Estimated by a model fitted to DFT

Task: estimate the ML-predicted r2SCAN+rVV10 result for P63/mmc ScAl3C3(0001) on R-3m CuAlO2(11-20).
Answer: interface separation energy 1.56 J/m2